crystal & theory & remark & ΦBn [eV] \\
\hline
CaO(100) covered by bcc W(100), lattice match 2 & ML-r2SCAN+rVV10 with HSE06 band edges & this method failed a lab check & 1.11 \\